Estimates only: a machine-learned model predicted what each named method would give, and no value below is a calculation or measurement. Some random noise has been added.

As for the nearest-neighbour pair of substitutional Co on the Al site and interstitial Pd in zinc-blende AlAs, the pairing energy (isolated neutral defects minus neutral pair, positive if bound) with surrogate HSE06 comes out at 0.9 eV.
Note on the H_O substitutional defect and the Mo interstitial on neighbouring sites in rhombohedral LaAlO3 (remark: all defects neutral): pair binding energy with surrogate HSE06 is 4.1 eV.
Within the surrogate HSE06 approximation, the pair binding energy (neutral charge states, negative if unbound) for zinc-blende GaAs with Cr substituting for Ga sitting right next to B occupying one Ga site takes the value 0.24 eV.
Entry for substitutional Co on the Mo site in the first coordination shell of an empty S lattice site in monolayer MoS2: surrogate HSE06 defect-pair binding energy (all species neutral, positive for attraction) = 2.78 eV.
Surrogate HSE06 predicts the defect-pair binding energy (all species neutral, positive for attraction) for a defect pair in bixbyite Sc2O3 with one Te atom in place of a host O atom next to one Fe atom in place of a host Sc atom to be 2.4 eV.
For reference, the surrogate HSE06 neutral-state binding energy for a single P atom replacing O and the S_i defect on neighbouring sites in TiO2 (P42/mnm) is 2.2 eV.
